# Machine-learning estimates for materials that may not exist (not first-principles results)

## orthorhombic InAgS2, Sn replacing In
ML-DD-RSH-CAM results
remark: further charges may be stable
(0/−) charge transition level above the VBM: 2.09 eV

## C13H18N2O (P2_1, monoclinic)
ML-r2SCAN+rVV10 results
effective mass of a hole (m*h): 9.8 m_e

## CaAs2O6 (C2/m, monoclinic), O vacancy migration, ion charge: -2, path: the easiest
ML-HSE06 on a learned potential's paths results
E_mig: 1.04 eV

## YTcW2O8 (P-1)
ML-r2SCAN+U results
predicted electronic band gap: 1.03 eV

## La5P4N (I4, tetragonal)
ML-r2SCAN+rVV10 results
formation energy per atom: -1.70 eV atom⁻¹

## Y3VO7 (C2), (001) surface
ML-r²SCAN results
γ_surf: 1.01 J/m^2

## MnGe2S4 (Fd-3m, cubic)
ML-r2SCAN, quasi-harmonic to first order results
r2SCAN-calculated average linear thermal expansivity at T = 300 K: 13.1 10⁻⁶/K

## SiTaO4 (I4_1md, tetragonal), (100) slab, from the bulk band edges
ML-r2SCAN+U results
E_vac − E_VBM: 4.97 eV

## calcium aluminum arsenide (Ca3Al2As4) (C2/c, monoclinic), La replacing Ca
ML-HSE results
remark: further charges may be stable
(+/0) charge transition level above the VBM: 1.54 eV

## melt-quenched amorphous zirconium calcium oxynitride (Ca/(Zr+Ca) = 0.32, N/(N+O) = 0.4)
ML-r2SCAN with HSE06's shift results
remark: a learned potential made the glass; this method failed a lab check
predicted Tauc bandgap Eg: 3.25 eV

## Tm2SiO5 (P-1), Si migration by the vacancy mechanism, charge: 2, path: the easiest
ML-HSE06 on a learned potential's paths results
E_mig: 2.60 eV

## InNpBr4 (C2/c)
ML-r2SCAN and r2SCAN+rVV10 results
clamped-ion dielectric permittivity ε(∞): 4.23

## CaMnO4Se (P2_12_12_1, orthorhombic)
ML-r2SCAN+U results
G-modulus: 29.2 GPa

## GaAs1−xSbx (x = 0.9375)/MgSe1−xTex (x = 0.0625) heterojunction, (001) orientation, at the in-plane lattice constant of InAs0.6875Sb0.3125
ML-HSE06 with spin–orbit coupling results
remark: this method failed a lab check
conduction band step from GaAs0.0625Sb0.9375 to MgSe0.9375Te0.0625: 0.50 eV

## P (P6_3/mmc, hexagonal), tin dissolved at low concentration
ML-r2SCAN+rVV10 results
enthalpy of dissolution of the solute from its elemental form: 0.85 eV

## lead scandium gallium telluride (PbSc7Ga8Te16) (C2/m, monoclinic)
ML-r²SCAN results
bulk modulus B0: 37.7 GPa